| crystal | space group | system | method | remark | result |
|---|---|---|---|---|---|
| SiS2 | Ibam | interstitial H | an ML model of the study of a defect (r2SCAN+rVV10, against HSE06's band edges) | further charges may be stable | formation energy of the defect with the Fermi level at mid-gap, under growth conditions that favour it 2.14 eV |
| HfHgO₃ | R3̄ | - | ML-HSE | - | predicted electronic band gap 2.78 eV |
| Na₈Y₃Sc₃Bi₂S₁₆ | P4/mmm | - | ML-r2SCAN and PBEsol+U | - | optical permittivity ε_opt 6.87 |
| Sb₂SeS₂ | P4/nmm | (001) face | ML-r2SCAN+rVV10 | - | IP 5.00 eV |